Output of a DFT surrogate for possibly hypothetical materials (not calculations)

| compound | space group | theory | static permittivity |
|---|---|---|---|
| BaGa2SnS6 | P1 | ML-r2SCANh | 13.2 |
| Ba4Sm2TeRu3O16 | P212121 | ML-r2SCAN | 21.8 |
| ScNaGe2O6 | Pmc21 | ML-PBE0 | 10.1 |
| Gd6Na3Te7H8N5 | P4bm | ML-r2SCAN+rVV10 and PBEsol | 18.1 |
| MnPb4Se5 | I-4 | ML-r2SCAN+rVV10, with HSE06's ε∞ | 36.8 |
| NdKGeS4 | P21 | ML-r2SCAN and r2SCAN+rVV10 | 9.7 |
| sodium digermanate | P21/c | ML-r2SCAN | 6.34 |
| sodium zirconate | Pa-3 | ML-r2SCAN | 11.6 |
| AlLu2B3O9 | P21 | ML-r2SCAN | 9.7 |
| ZnYO2(O2) | Cm | ML-r2SCAN and HSE06 | 10.7 |
| indium monosulfide | C2/m | ML-r2SCAN | 15.1 |
| CdAs2F8 | C2/m | ML-r2SCAN and r2SCAN+rVV10 | 8.4 |
| Ti11ThLa24O60 | Pm | ML-r2SCAN | 23.4 |
| Th6Ba2Se3N18 | I4/mmm | ML-r2SCANh | 30.4 |
| In6Si2GeS3 | P21 | ML-r2SCANh | 14.8 |
| MnGa2Te2Se2 | P21 | ML-r2SCAN and r2SCAN+rVV10 | 10.1 |